{"compound": "K3TaS4", "space_group": "I-43m", "system": "(110) surface", "method": "ML-r²SCAN+rVV10", "ionization potential (IP) [eV]": 4.54}
{"compound": "Si26.9B10.4Al2.8O32.3N27.5 glass", "method": "ML-r²SCAN with HSE06's shift", "remark": "a learned potential made the glass; this method failed a lab check", "estimated optical band gap Eg from the Tauc plot [eV]": 5.18}